Machine-learning estimates, not calculations

ML-r2SCAN+rVV10 predicts that Fd-3m ZnCr2O4(100) on Pnma NdScO3(101) has a work of separation per unit area of 2.83 J/m^2.

ML-r2SCAN+rVV10 predicts that R-3m KTbS2(10-14) on Pnma LaScO3(001) has a work of separation per unit area of 0.86 J/m^2.

ML-r2SCAN+rVV10 predicts that Pm-3m MgPd(100) on C2/m Al2O3(100) (remark: this method failed a lab check: work of separation) has a work of separation per unit area of 0.8 J/m^2.

ML-r2SCAN+rVV10 predicts that SrGa4 (112) covered by SrNbO3 (010) has a work of separation per unit area of 1.46 J/m^2.